Machine-learning estimates, not calculations

Formula & Method & Remark & Result \\
\hline
Ca2Nb2O7 (110) [Fd-3m]/Cs2TeCl6 (110) [Fm-3m] junction & surrogate r2SCAN+rVV10 & - & ideal work of separation (W_sep) 0.47 J m-2 \\
Im-3m W(110) on R-3c LaCuO3(10-14) & surrogate r2SCAN+rVV10 & - & ideal work of separation (W_sep) 4.59 J m-2 \\
Mg (0001) [P63/mmc]/Na2S (111) [Fm-3m] junction & surrogate r2SCAN+rVV10 & this method failed a lab check: work of separation & ideal work of separation (W_sep) 0.32 J m-2 \\
ScAl3 (100) [Pm-3m]/Hg3S2Cl2 (100) [I213] junction & surrogate r2SCAN+rVV10 & this method failed a lab check: work of separation & ideal work of separation (W_sep) 2.05 J m-2 \\
Cmcm TaB(111) on Cmcm ScGe(111) & surrogate r2SCAN+rVV10 & - & ideal work of separation (W_sep) 3.26 J m-2 \\
Ti2N (210) [P42/mnm]/ErMg (110) [Pm-3m] junction & surrogate r2SCAN+rVV10 & - & ideal work of separation (W_sep) 2.69 J m-2 \\
TiIr3 (110) [Pm-3m]/MgSc2S4 (110) [Fd-3m] junction & surrogate r2SCAN+rVV10 & this method failed a lab check: work of separation & ideal work of separation (W_sep) 2.28 J m-2 \\
P63/mmc AuSn(0001) on Fm-3m NiSi2(111) & surrogate r2SCAN+rVV10 & - & ideal work of separation (W_sep) 2.2 J m-2 \\
V (110) in contact with Zr-terminated SrZrO3 (010) (orthorhombic perovskite structure) & surrogate r2SCAN+rVV10 & this method failed a lab check: a work of adhesion's change between two substrates & separation work 2.1 J m-2 \\
Sr3GeO (010) [Pnma]/CaWO4 (001) [I41/a] junction & surrogate r2SCAN+rVV10 & - & ideal work of separation (W_sep) 1.05 J m-2 \\
CrB (111) [Cmcm]/PtAl (100) [P213] junction & surrogate r2SCAN+rVV10 & - & ideal work of separation (W_sep) 2.95 J m-2 \\
B6P (10-11) [R-3m]/CsH (100) [Fm-3m] junction & surrogate r2SCAN+rVV10 & - & ideal work of separation (W_sep) 0.41 J m-2 \\
WN (10-10) [P-6m2]/IrGe4 (10-11) [P3121] junction & surrogate r2SCAN+rVV10 & - & ideal work of separation (W_sep) 0.84 J m-2 \\
PtAs2 (110) [Pa-3]/InOF (101) [Fddd] junction & surrogate r2SCAN+rVV10 & - & ideal work of separation (W_sep) 0.89 J m-2 \\
LaCuO3 (01-12) [R-3c]/BaWO4 (001) [I41/a] junction & surrogate r2SCAN+rVV10 & this method failed a lab check: work of separation & ideal work of separation (W_sep) 1.06 J m-2 \\
Mo3B2 (110) [P4/mbm]/Te2SO7 (110) [Pmn21] junction & surrogate r2SCAN+rVV10 & this method failed a lab check: work of separation & ideal work of separation (W_sep) 2.44 J m-2 \\
TaN (100) [Fm-3m]/VB (010) [Cmcm] junction & surrogate r2SCAN+rVV10 & - & ideal work of separation (W_sep) 5.99 J m-2 \\
TaO2 (100) [P42/mnm]/V6Si5 (010) [Ibam] junction & surrogate r2SCAN+rVV10 & - & ideal work of separation (W_sep) 2.23 J m-2 \\
P63/mmc NiSb(0001) on I4/mmm KrF2(112) & surrogate r2SCAN+rVV10 & this method failed a lab check: work of separation & ideal work of separation (W_sep) 3.38 J m-2 \\
Cu3Al (001) [Pmmn]/NbGe2 (0001) [P6222] junction & surrogate r2SCAN+rVV10 & - & ideal work of separation (W_sep) 3.23 J m-2 \\
MnO2 (100) [P42/mnm]/PbTiO3 (100) [P4mm] junction & surrogate r2SCAN+rVV10 & - & ideal work of separation (W_sep) 1.31 J m-2 \\
Nb2GaC (0001) [P63/mmc]/LaRh2 (111) [Fd-3m] junction & surrogate r2SCAN+rVV10 & - & ideal work of separation (W_sep) 3.38 J m-2 \\
Fm-3m ThN(100) on P63/mmc Zr(10-10) & surrogate r2SCAN+rVV10 & - & ideal work of separation (W_sep) 2.59 J m-2 \\
Pm-3m LuPd(110) on Pm-3m KTaO3(110) & surrogate r2SCAN+rVV10 & this method failed a lab check: work of separation & ideal work of separation (W_sep) 1.73 J m-2 \\